Surrogate-model predictions

Crystal; Symmetry; System; Functional; Remark; Result
zinc-blende ZnS; F-43m; interstitial H next to interstitial vanadium (V, which isn't a vacancy); ML-predicted hybrid DFT (HSE06); shallow levels aren't counted; charge-state transition level (3+/2+) referenced to the VBM 0.67 eV
alpha-quartz GeO2; P3121; Sn on Ge's site next to interstitial Li; estimated HSE06; shallow levels aren't counted; transition level for +1/-1 relative to the VBM 4.31 eV
theta-aluminium oxide; -; complex of an yttrium-for-aluminum substitution and the vanadium interstitial; ML-predicted HSE06; shallow levels aren't counted; (+/2+) double donor level above the valence band 3.38 eV
hexagonal La2O3; -; Si at a site normally held by La and the Ti_La substitutional defect side by side; ML-predicted HSE06; shallow levels aren't counted; transition level above valence band (+2/+1) 3.89 eV
monoclinic HfO2; P21/c; substitutional Sc on the Hf sublattice next to Si at a Hf site; surrogate HSE06; shallow levels aren't counted; -2/-3 charge-state transition energy above the VBM 5.25 eV
beta-Si3N4; -; Mg on Si's site next to Zr on Si's site; estimated HSE06; shallow levels aren't counted; E(-1/-2) − E_VBM 1.52 eV
HfZrO4; Pc; O substituting for Zr paired with a vacant Zr site, an ordered alloy; ML-estimated HSE06; shallow levels aren't counted; position of the -2/-4 level above the VBM 2.14 eV
wurtzite GaN; P63mc; single N vacancy in the first coordination shell of one W atom in place of a host Ga atom; surrogate HSE06; shallow levels aren't counted; +1/0 charge-state transition energy above the VBM 2.32 eV
4H-SiC; -; Re at a site normally held by C adjacent to the Te-on-Si substitution; surrogate HSE06; shallow levels aren't counted; energy of the 0/-1 transition above the valence band top 3.03 eV
2H-WS2; P6_3/mmc; defect pair of F on the S site and vanadium in an interstitial position; ML-HSE06 hybrid DFT; shallow levels aren't counted; transition level above valence band (+2/+1) 0.33 eV
α-quartz SiO2; -; N-on-O substitution with one Ga atom in place of a host O atom as its nearest neighbour; estimated HSE06; shallow levels aren't counted; location of ε(+3/+2) above the valence band edge 0.38 eV
SiGe, ordered as zinc blende (the real alloy is random); -; Cr in place of one Ge atom paired with Ga replacing a Si atom; surrogate HSE06; shallow levels aren't counted; E(+1/-1) − E_VBM 0.49 eV
monoclinic ZrO2; -; Ca_Zr-Li_Zr pair; ML-predicted HSE06; shallow levels aren't counted; ε(0/-1) − E_V 1.05 eV
periclase (MgO); -; nearest-neighbor pair of Sc on the Mg site and In on the Mg site; ML-estimated HSE06; shallow levels aren't counted; energy of the 0/-1 transition above the valence band top 6.38 eV
Ge-I; -; N atom at an interstitial site beside B replacing a Ge atom; surrogate HSE06; shallow levels aren't counted; thermodynamic 0/-1 level above the valence band 0.69 eV
zinc-blende GaAs; -; substitutional Si on the Ga sublattice beside Nb at a Ga site; ML-predicted HSE06; shallow levels aren't counted; position of the +2/+1 level above the VBM 0.4 eV
hexagonal BN; -; interstitial Be atom and Sc occupying one B site side by side; ML-predicted HSE06; shallow levels aren't counted; 0/-1 thermodynamic level (from VBM) 5.08 eV
bixbyite In2O3; -; complex of arsenic at an indium site and a Ti_In substitution; ML-predicted HSE06; shallow levels aren't counted; (+3/+1) level measured from the valence band maximum 2 eV
wurtzite AlN; -; Nb_Al-O_N complex; surrogate HSE06; shallow levels aren't counted; +1/0 level relative to the VBM 4.43 eV
rutile titanium dioxide; -; complex of titanium-site magnesium and vanadium at an interstitial site; ML-HSE06 hybrid DFT; shallow levels aren't counted; (+1/0) charge transition level above the VBM 2.08 eV
zinc-blende GaP; F-43m; Al replacing a Ga atom next to O replacing a P atom; surrogate HSE06; shallow levels aren't counted; energy of the +1/-1 transition above the valence band top 1.36 eV
silicon; -; single Pd atom replacing Si adjacent to interstitial N; surrogate HSE06; shallow levels aren't counted; ε(+1/0) above the valence band maximum 0.38 eV
2H-WSe2; P63/mmc; Mo_W substitutional defect and the Cd-on-W substitution on neighbouring sites; ML-predicted HSE06; shallow levels aren't counted; ε(-2/-3) above the valence band maximum 1.31 eV
zircon-type HfSiO4; -; Ta on the Hf sublattice and the Hf_i defect side by side; estimated HSE06; shallow levels aren't counted; position of the +3/+2 level above the VBM 3.73 eV
ZnTe; F-43m; Fe on the Zn sublattice adjacent to a single Ge atom replacing Zn; ML-predicted HSE06; shallow levels aren't counted; transition level for +2/0 relative to the VBM 0.85 eV
crystalline InGaZnO4, with Ga and Zn ordered in rows; -; Sc on Zn's site next to interstitial N; surrogate HSE06; shallow levels aren't counted; ε(+2/+1) − E_V 1.16 eV
β-Ga2O3; -; P_O-Sr_Ga pair; surrogate HSE06; shallow levels aren't counted; -1/-2 thermodynamic level (from VBM) 3.3 eV
cubic Sc2O3; Ia-3; Sr atom occupying a Sc site paired with Ta on the Sc site; estimated HSE06; shallow levels aren't counted; transition level above valence band (-1/-2) 5.67 eV
fluorite CeO2; -; H at an interstitial site next to the Zr_Ce substitutional defect; surrogate HSE06; shallow levels aren't counted; transition level above valence band (+1/0) 3.39 eV
diamond (C); -; Ge on C's site next to interstitial Be; ML-predicted HSE06; shallow levels aren't counted; thermodynamic charge transition level (+1/0) from the valence band 3.26 eV
cuprite Cu2O; -; Al_Cu substitution paired with a Mo_Cu substitution; ML-estimated HSE06; shallow levels aren't counted; +2/+1 level, VBM-referenced 0.86 eV
zinc-blende CdTe; F-43m; Mo_Cd-Ni_Cd pair; ML-predicted HSE06; shallow levels aren't counted; transition level above valence band (+1/0) 0.74 eV